# Learned estimates of DFT results for materials that may not exist (not first-principles results)

We ran ML-r²SCAN with HSE06's shift on amorphous 70.6Ta₂O₅–8.3Nb₂O₅–16.5GeO₂–4.6Al₂O₃ (mol%) (remark: a learned potential made the glass; this method failed a lab check) and found that its predicted Tauc gap is 4.60 eV.

We ran ML-r²SCAN with HSE06's shift on amorphous 77ZrO₂–20TiO₂–3SrO (mol%) (remark: a learned potential made the glass; this method failed a lab check) and found that its predicted Tauc gap is 4.45 eV.

We ran ML-r²SCAN with HSE06's shift on amorphous Sb23Te42Se35 (remark: a learned potential made the glass; this method failed a lab check) and found that its predicted Tauc gap is 0.73 eV.

When amorphous 51.5Ta₂O₅–42.4HfO₂–6.1SiO₂ (mol%) is calculated with ML-r²SCAN with HSE06's shift (remark: a learned potential made the glass; this method failed a lab check), the predicted Tauc gap is 4.77 eV.

When amorphous Ta67Hf19Zr10Co4 oxide is calculated with ML-r²SCAN with HSE06's shift (remark: a learned potential made the glass; this method failed a lab check), the predicted Tauc gap is 4.69 eV.

When amorphous Si₇S₄₉Se₄₄ is calculated with ML-r²SCAN with HSE06's shift (remark: a learned potential made the glass; this method failed a lab check), the predicted Tauc gap is 1.86 eV.

We ran ML-r²SCAN with HSE06's shift on amorphous Nb75Al25 oxide (remark: a learned potential made the glass; this method failed a lab check) and found that its predicted Tauc gap is 4.26 eV.

We ran ML-r²SCAN with HSE06's shift on amorphous Si79B11Sn10 oxide (remark: a learned potential made the glass; this method failed a lab check) and found that its predicted Tauc gap is 5.46 eV.

When amorphous B₀.₆₂La₀.₃₈O₁.₁₄₇N₀.₂₃₅ is calculated with ML-r²SCAN with HSE06's shift (remark: a learned potential made the glass; this method failed a lab check), the predicted Tauc gap is 4.89 eV.

When amorphous Si63Sr21B8Al8 oxide is calculated with ML-r²SCAN with HSE06's shift (remark: a learned potential made the glass; this method failed a lab check), the predicted Tauc gap is 6.62 eV.

When amorphous In46Ag5Se49 is calculated with ML-r²SCAN with HSE06's shift (remark: a learned potential made the glass; this method failed a lab check), the predicted Tauc gap is 0.79 eV.

We ran ML-r²SCAN with HSE06's shift on amorphous 37Sc₂O₃–63SiO₂ (mol%) (remark: a learned potential made the glass; this method failed a lab check) and found that its predicted Tauc gap is 5.90 eV.

When amorphous Hf47Al39Si8Sc6 oxynitride with 33% N is calculated with ML-r²SCAN with HSE06's shift (remark: a learned potential made the glass; this method failed a lab check), the predicted Tauc gap is 3.99 eV.

When amorphous 57.5La₂O₃–42.5TiO₂ (mol%) is calculated with ML-r²SCAN with HSE06's shift (remark: a learned potential made the glass; this method failed a lab check), the predicted Tauc gap is 4.69 eV.

We ran ML-r²SCAN with HSE06's shift on amorphous 54TiO₂–21.9Nb₂O₅–13.1Al₂O₃–10.9Bi₂O₃ (mol%) (remark: a learned potential made the glass; this method failed a lab check) and found that its predicted Tauc gap is 3.98 eV.

When amorphous Si50Ca36Al14 oxide is calculated with ML-r²SCAN with HSE06's shift (remark: a learned potential made the glass; this method failed a lab check), the predicted Tauc gap is 6.41 eV.

When amorphous Si63B37 oxynitride with 50% N is calculated with ML-r²SCAN with HSE06's shift (remark: a learned potential made the glass; this method failed a lab check), the predicted Tauc gap is 5.03 eV.

When amorphous 98SiO₂–2Al₂O₃ (mol%) is calculated with ML-r²SCAN with HSE06's shift (remark: a learned potential made the glass; this method failed a lab check), the predicted Tauc gap is 7.84 eV.

We ran ML-r²SCAN with HSE06's shift on amorphous 52.3GeO₂–16.3Y₂O₃–31.4HfO₂ (mol%) (remark: a learned potential made the glass; this method failed a lab check) and found that its predicted Tauc gap is 5.05 eV.

We ran ML-r²SCAN with HSE06's shift on Si₃₄In₆₆ glass (remark: a learned potential made the glass; this method failed a lab check) and found that its predicted Tauc gap is 0.71 eV.

When amorphous S52Nb48 oxynitride with 20% N is calculated with ML-r²SCAN with HSE06's shift (remark: a learned potential made the glass; this method failed a lab check), the predicted Tauc gap is 3.46 eV.

When amorphous 50ZrO₂–28TeO₂–22MgO (mol%) is calculated with ML-r²SCAN with HSE06's shift (remark: a learned potential made the glass; this method failed a lab check), the predicted Tauc gap is 4.17 eV.

We ran ML-r²SCAN with HSE06's shift on amorphous In₂₄Se₇₆ (remark: a learned potential made the glass; this method failed a lab check) and found that its predicted Tauc gap is 1.29 eV.

When amorphous Si₀.₉₁Ca₀.₀₉O₀.₈₂N₀.₇₂₇ is calculated with ML-r²SCAN with HSE06's shift (remark: a learned potential made the glass; this method failed a lab check), the predicted Tauc gap is 5.16 eV.